Estimates for ideal, clean interfaces

When Pnma PtSi(011) on Cmcm BaPdS2(010) is calculated with ML-estimated r²SCAN+rVV10 (remark: this method failed a lab check: work of separation), the work of separation is 1.59 J/m².